- monoclinic Tl2InPaTe4 (001) (P2/m): ML-r2SCAN+rVV10 WF 3.72 eV
- rhombohedral Zr2Zn3Cd3Rh9 (R3m), Zn–Rh exchange defect, charge: 0: ML-r2SCAN close anti-site pair energy 0.12 eV
- BiRhSe (P213), As on Se's site, in the growth that favours it most: ML-r2SCAN with HSE06 band edges (remark: further charges may be stable) formation energy for EF in the middle of the band gap 0.64 eV
- NiAs(10-10) on cubic C(111): ML-r2SCAN+rVV10 with HSE06 band edges (remark: this method failed a lab check) n-type barrier height 4.20 eV
- monoclinic Be3Si2O7 (P2_1): ML-r2SCAN shear modulus μ 88 GPa
- triclinic TaNb2VTe8 (P-1): ML-PBEsol shear modulus μ 19.5 GPa
- RhGa/AlGaAs2(110) Schottky contact: ML-r2SCAN areal energy density of the interface 0.94 J m-2
- monoclinic B2C18O4F12 (P2_1/c), S_{i} defect: an ML model of the study of a defect (r2SCAN+rVV10, against HSE06's band edges) (remark: further charges may be stable) defect formation energy E_f (EF at midgap, most favorable chemical potentials) 0.89 eV
- hexagonal Y9Ga2Al (P-6m2), Al–Y exchange defect, charge: 0: ML-r2SCAN close anti-site pair energy 1.08 eV
- As(01-12) contact to single-layer Bi2Se3: ML-r2SCAN+rVV10 Wad (unrelaxed) 0.33 J m-2
- Ba8Au2Si (Cm): ML-r2SCAN shear modulus μ 6.2 GPa
- orthorhombic GeSi3S4 (Pmc2_1): ML-G0W0 with spin-orbit coupling estimated energy gap 2.04 eV